# Neural-network predictions for known or invented materials (not simulated directly)

Q: What does an ML model of a dielectric-dependent hybrid + spin-orbit coupling give for β-Al1.25In0.5Ga0.25O3/β-Lu2O3, strained to β-AlGaO3 (001) (remark: this method failed a lab check)?
A: The valence band discontinuity ΔEv (positive if higher in β-Al1.25In0.5Ga0.25O3) is -0.79 eV.

Q: What does an ML model of a dielectric-dependent hybrid + spin-orbit coupling give for β-Al1.25In0.25Ga0.5O3/β-AlInxGa1−xO3 (x = 0.25), strained to β-Al0.25Ga1.75O3 (010) (remark: this method failed a lab check)?
A: The valence band discontinuity ΔEv (positive if higher in β-Al1.25In0.25Ga0.5O3) is -0.06 eV.

Q: What does an ML model of a dielectric-dependent hybrid + spin-orbit coupling give for BaZrO3/BiAl0.5Lu0.5O3 on BiAl0.5Lu0.5O3(001) (remark: this method failed a lab check)?
A: The valence band discontinuity ΔEv (positive if higher in BaZrO3) is -0.91 eV.

Task: estimate the ML model of a dielectric-dependent hybrid + spin-orbit coupling result for KTaO3/AgTaO3, strained to NdScO3 (001) (remark: this method failed a lab check).
Answer: valence band discontinuity ΔEv (positive if higher in KTaO3) -0.61 eV

Task: estimate the ML model of a dielectric-dependent hybrid + spin-orbit coupling result for KTaO3/CaHfxTi1−xO3 (x = 0.25), strained to LaAl0.25Sc0.75O3 (001) (remark: this method failed a lab check).
Answer: valence band discontinuity ΔEv (positive if higher in KTaO3) -0.04 eV

Q: What does an ML model of a dielectric-dependent hybrid + spin-orbit coupling give for LaGaxY1−xO3 (x = 0.25)/BaHfxSn1−xO3 (x = 0.75), strained to CaTiO3 (001) (remark: this method failed a lab check)?
A: The valence band discontinuity ΔEv (positive if higher in LaGa0.25Y0.75O3) is 0.55 eV.

Q: What does an ML model of a dielectric-dependent hybrid + spin-orbit coupling give for β-(AlxGa1−x)2O3 (x = 0.125)/β-Ga2O3, strained to β-AlIn0.25Ga0.75O3 (−201) (remark: this method failed a lab check)?
A: The valence band discontinuity ΔEv (positive if higher in β-Al0.25Ga1.75O3) is -0.03 eV.

Q: What does an ML model of a dielectric-dependent hybrid + spin-orbit coupling give for PbTiO3/Ba0.5Sr0.5TiO3 on LaScO3(001) (remark: this method failed a lab check)?
A: The valence band discontinuity ΔEv (positive if higher in PbTiO3) is 0.75 eV.

Q: What does an ML model of a dielectric-dependent hybrid + spin-orbit coupling give for β-AlxIn1−xGaO3 (x = 0.75)/β-(AlxGa1−x)2O3 (x = 0.625), strained to β-Al0.25Ga1.75O3 (010) (remark: this method failed a lab check)?
A: The valence band discontinuity ΔEv (positive if higher in β-Al0.75In0.25GaO3) is 0.09 eV.

Task: estimate the ML model of a dielectric-dependent hybrid + spin-orbit coupling result for KTaxSb1−xO3 (x = 0.5)/YScO3, strained to SrSnO3 (001) (remark: this method failed a lab check).
Answer: valence band discontinuity ΔEv (positive if higher in KTa0.5Sb0.5O3) -0.36 eV

Task: estimate the ML model of a dielectric-dependent hybrid + spin-orbit coupling result for KSbO3/KTaO3, strained to SrTiO3 (001) (remark: this method failed a lab check).
Answer: valence band discontinuity ΔEv (positive if higher in KSbO3) -0.14 eV

Task: estimate the ML model of a dielectric-dependent hybrid + spin-orbit coupling result for β-Al0.5In0.25Ga1.25O3/β-AlxIn1−xGaO3 (x = 0.75), strained to β-Al0.75Ga1.25O3 (001) (remark: this method failed a lab check).
Answer: valence band discontinuity ΔEv (positive if higher in β-Al0.5In0.25Ga1.25O3) 0.10 eV

Q: What does an ML model of a dielectric-dependent hybrid + spin-orbit coupling give for KTaxSb1−xO3 (x = 0.5)/KxNa1−xTaO3 (x = 0.5), strained to BaTiO3 (001) (remark: this method failed a lab check)?
A: The valence band discontinuity ΔEv (positive if higher in KTa0.5Sb0.5O3) is -0.33 eV.

Q: What does an ML model of a dielectric-dependent hybrid + spin-orbit coupling give for BiInO3/SrHfxSn1−xO3 (x = 0.75), strained to SrZr0.5Sn0.5O3 (001) (remark: this method failed a lab check)?
A: The valence band discontinuity ΔEv (positive if higher in BiInO3) is 1.25 eV.

Q: What does an ML model of a dielectric-dependent hybrid + spin-orbit coupling give for β-AlGaO3/β-(AlxGa1−x)2O3 (x = 0.75), strained to β-Ga2O3 (010) (remark: this method failed a lab check)?
A: The valence band discontinuity ΔEv (positive if higher in β-AlGaO3) is 0.13 eV.

Task: estimate the ML model of a dielectric-dependent hybrid + spin-orbit coupling result for SrZrO3/KTaxNb1−xO3 (x = 0.5), strained to K0.5Ag0.5NbO3 (001) (remark: this method failed a lab check).
Answer: valence band discontinuity ΔEv (positive if higher in SrZrO3) -0.31 eV